Rough figures, taken from calculations and perturbed at random.

Approximate r2SCAN+rVV10 with HSE06 band edges | Pmc21 ScAlN2(010) [wurtzite (10-10)] on Fm-3m KI(100) | conduction band step from the substrate to the film | about 1.28 eV
Entry for YBO₃(100)/RbLuO₂(0001): approximate r2SCAN+rVV10 with HSE06 band edges conduction band step from the substrate to the film = -2.23 eV.
Turning to trigonal SiO₂(101̄0)/Tm₂O₂S(011̄1) (remark: 4f levels left out), the approximate r2SCAN+rVV10 with HSE06 band edges conduction band step from the substrate to the film amounts to about 1.44 eV.
For the conduction band step from the substrate to the film for CrN(100)/SnF₄(001), the approximate r2SCAN+rVV10 with HSE06 band edges value is about 0.84 eV.
